Surrogate-model predictions

4H-SiC in P63mc, Sb on Si's site next to Zr on Si's site | ML-HSE06 (remark: shallow levels aren't counted) | charge-state transition level (0/+) referenced to the VBM: 2.56 eV
monoclinic InGaZnO$_{4}$ in No. 10, complex formed by interstitial Ga and a Re dopant on a Ga site ($\mathrm{Ga_{i}}$–$\mathrm{Re_{Ga}}$), alloy in an ordered configuration | estimated HSE06 (remark: shallow levels aren't counted) | charge-state transition level (0/+) referenced to the VBM: 2.87 eV
Si, complex formed by Cr at an interstitial site and Cr at an interstitial site ($\mathrm{Cr_{i}}$–$\mathrm{Cr_{i}}$) | ML-HSE06 (remark: shallow levels aren't counted) | charge-state transition level (+/2+) referenced to the VBM: 0.51 eV
o-HfO$_{2}$ in No. 29, complex formed by a Si dopant on a Hf site and a Lu dopant on a Hf site ($\mathrm{Si_{Hf}}$–$\mathrm{Lu_{Hf}}$) | ML-predicted HSE06 (remark: shallow levels aren't counted) | charge-state transition level (2-/-) referenced to the VBM: 5.19 eV